ML-r2SCAN+rVV10 with HSE06 band edges gives a film of cubic TiW (111) [bcc (111)] on orthorhombic SnS (100) (remark: this method failed a lab check) an n-type SBH of 0.28 eV.
ML-r2SCAN+rVV10 with HSE06 band edges predicts that a film of orthorhombic CaAg (001) on rhombohedral Bi2Te3 (0001) (remark: this method failed a lab check) has an n-type SBH of -0.77 eV.